Compound  Space group  Method  Predicted minimum direct band gap [eV]
La6Cd4InGaS16  Ima2  ML-hybrid DFT (HSE06)  2.74
B9H10N4O4  P-1  ML-hybrid DFT (HSE06)  5.86
Ag₄OF₅  Pmn2₁  ML-hybrid DFT (HSE06)  1.21
PuBe₃ZnSe₄S₂  Immm  ML-hybrid DFT (HSE06)  1.16